Estimates for ideal, clean interfaces

Crystal; Theory; Remark; Interface separation energy [J/m^2]
1T-PtTe2(0001) deposited on cubic NiMnSb(111); ML-predicted r2SCAN+rVV10; -; 1.93
trigonal Ti3O(0001) deposited on trigonal MgAl2C2(0001); ML-predicted r2SCAN+rVV10; this method failed a lab check: work of separation; 2.64
tetragonal CuAlS2(110) deposited on cubic Cs2TeCl6(110); ML-predicted r2SCAN+rVV10; -; 0.41
antifluorite Rh2P(111) deposited on 413 MAX phase AlTi4N3(0001); ML-predicted r2SCAN+rVV10; -; 4.53
fcc Rh(100) deposited on bcc W(100); ML-predicted r2SCAN+rVV10; -; 6.01
F-43m BeTe(110) on Fd-3m Lu2Sn2O7(110); ML-predicted r2SCAN+rVV10; -; 0.8
hexagonal Pd2Ge(10-10) deposited on cubic RuAl(100); ML-predicted r2SCAN+rVV10; -; 4.27
bcc V(111) deposited on cubic TaN(100); ML-predicted r2SCAN+rVV10; -; 4.48
L21 Co2FeAl(111) deposited on monoclinic TaSb2(001); ML-predicted r2SCAN+rVV10; -; 4.21
cubic YH2(111) deposited on cubic GaN(100); ML-predicted r2SCAN+rVV10; this method failed a lab check: work of separation; 3.18
MAX-phase V2GaC(0001) deposited on C15 YPt2(110); ML-predicted r2SCAN+rVV10; -; 4.15
cubic CdTe(100) deposited on cubic ScPdSb(110); ML-predicted r2SCAN+rVV10; -; 1.23
body-centered tetragonal In(101) deposited on rhombohedral KErS2(10-14); ML-predicted r2SCAN+rVV10; this method failed a lab check: work of separation; 0.6
CsCl-type TbZn(110) deposited on tetragonal CoSn2(101); ML-predicted r2SCAN+rVV10; -; 2.08
cubic CoSi(100) deposited on hexagonal YB2(10-11); ML-predicted r2SCAN+rVV10; -; 2.86
tetragonal Mo5Si3(100) deposited on delafossite PtCoO2(0001); ML-predicted r2SCAN+rVV10; -; 6.16
F-43m TiPtGe(110) on Pna21 ZnCl2(010); ML-predicted r2SCAN+rVV10; -; 1.39
oP10-CrB4(001) deposited on monoclinic Pd7Se2(100); ML-predicted r2SCAN+rVV10; -; 3.48
fcc Ag(111) deposited on tetragonal BiOF(001); ML-predicted r2SCAN+rVV10; this method failed a lab check: work of separation; 0.59
R-3 BiI3(01-12) on Cmcm Ca3VN3(010); ML-predicted r2SCAN+rVV10; -; 0.74
hexagonal NbN(10-10) deposited on tetragonal ZnF2(101); ML-predicted r2SCAN+rVV10; this method failed a lab check: work of separation; 0.88
P4/mmm BaNb4O6(001) on R3m NiS(11-20); ML-predicted r2SCAN+rVV10; -; 1.42
hexagonal Tm(0001) deposited on rhombohedral BaTiF6(11-20); ML-predicted r2SCAN+rVV10; this method failed a lab check: work of separation; 2.35
trigonal SiO2(10-10) deposited on orthorhombic AlInN2(010) [wurtzite (10-10)]; ML-predicted r2SCAN+rVV10; -; 3.2